Surrogate-model predictions

Q: What does ML-predicted r2SCAN+rVV10 give for P4mm BaTiO3 (110) on an I-42d ZnGeAs2 (101) substrate?
A: The work of separation is 0.72 J/m².

Q: What does ML-predicted r2SCAN+rVV10 give for P6/mmm HfB2 (10-11) on a P6_3/mmc Tm (10-10) substrate?
A: The work of separation is 3.32 J/m².

Q: What does ML-predicted r2SCAN+rVV10 give for P4/nmm SrHCl (001) on a Pnma SrHfO3 (010) substrate?
A: The work of separation is 0.74 J/m².

Q: What does ML-predicted r2SCAN+rVV10 give for R-3m PdCoO2 (0001) on a P3_121 GaPO4 (10-10) substrate (remark: this method failed a lab check: work of separation)?
A: The work of separation is 1.48 J/m².

Task: estimate the ML-predicted r2SCAN+rVV10 result for F-43m GaAs (111)B on a Cmc2_1 Cs2Se3 (110) substrate.
Answer: work of separation 0.72 J/m²

Task: estimate the ML-predicted r2SCAN+rVV10 result for Fm-3m TiC (100) on a Pm-3m CsPbBr3 (100) substrate (remark: this method failed a lab check: work of separation).
Answer: work of separation 0.59 J/m²

Q: What does ML-predicted r2SCAN+rVV10 give for I-42d AgGaSe2 (101) on an I-42d AgInS2 (101) substrate?
A: The work of separation is 0.81 J/m².

Q: What does ML-predicted r2SCAN+rVV10 give for Immm Nb3B4 (001) on a Pm-3n V3Ge (110) substrate?
A: The work of separation is 5.45 J/m².

Task: estimate the ML-predicted r2SCAN+rVV10 result for Fe(110) on TaN-ended Ta2N(11−21) (ε-Fe2N structure) (remark: this method has passed no lab check, and failed one on pairs that react).
Answer: work of separation 4.19 J/m²

Task: estimate the ML-predicted r2SCAN+rVV10 result for P6_3/mmc Tm (0001) on a Pnma BaCl2 (001) substrate (remark: this method failed a lab check: work of separation).
Answer: work of separation 0.83 J/m²

Task: estimate the ML-predicted r2SCAN+rVV10 result for F-43m CuI (100) on a F-43m CdSe (100) substrate.
Answer: work of separation 0.72 J/m²

Task: estimate the ML-predicted r2SCAN+rVV10 result for Cmcm BaPd (010) on a Cmcm HfSi2 (010) substrate.
Answer: work of separation 1.6 J/m²

Q: What does ML-predicted r2SCAN+rVV10 give for I-42m Cu2CdGeTe4(001) on F-43m AlAs(100)?
A: The work of separation is 0.93 J/m².

Task: estimate the ML-predicted r2SCAN+rVV10 result for P4_2/mnm CrO2 (110) on a F-43m ZnTe (110) substrate (remark: this method failed a lab check: work of separation).
Answer: work of separation 1.02 J/m²

Q: What does ML-predicted r2SCAN+rVV10 give for P6_3/mcm Ti5Si3 (10-11) on a R-3m Bi2Te2S (0001) substrate (remark: this method failed a lab check: work of separation)?
A: The work of separation is 1.7 J/m².

Q: What does ML-predicted r2SCAN+rVV10 give for R-3c CaCO3 (10-14) on a P4/nmm LaCuOSe (101) substrate?
A: The work of separation is 0.85 J/m².

Q: What does ML-predicted r2SCAN+rVV10 give for Pm-3m ScPt3 (100) on a Pbcn FeAl3Si2 (001) substrate?
A: The work of separation is 4.86 J/m².

Q: What does ML-predicted r2SCAN+rVV10 give for P6_3/mmc Nb4AlC3 (0001) on an I4/mmm Sr2ZnN2 (110) substrate (remark: this method failed a lab check: work of separation)?
A: The work of separation is 2.99 J/m².

Q: What does ML-predicted r2SCAN+rVV10 give for K (110) on a Ru-terminated caesium chloride-type RuSi (111) substrate (remark: this method has passed no lab check, and failed one on pairs that react)?
A: The work of separation is 1.16 J/m².

Task: estimate the ML-predicted r2SCAN+rVV10 result for Pnma YAlO3 (110) on a R-3 NiTiO3 (0001) substrate.
Answer: work of separation 2.23 J/m²

Task: estimate the ML-predicted r2SCAN+rVV10 result for Fm-3m NaBr (110) on a Pnma LaLuO3 (100) substrate.
Answer: work of separation 0.95 J/m²

Q: What does ML-predicted r2SCAN+rVV10 give for P2_1/m ZrTe3 (001) on a P6_3/mmc RhTe (10-10) substrate?
A: The work of separation is 0.39 J/m².

Q: What does ML-predicted r2SCAN+rVV10 give for Cmcm LaRh (010) on a R-3m KNdS2 (10-14) substrate (remark: this method failed a lab check: work of separation)?
A: The work of separation is 0.78 J/m².

Q: What does ML-predicted r2SCAN+rVV10 give for Fd-3m TiW (111) [bcc (111)] on a R-3m YOF (0001) substrate (remark: this method failed a lab check: work of separation)?
A: The work of separation is 1.19 J/m².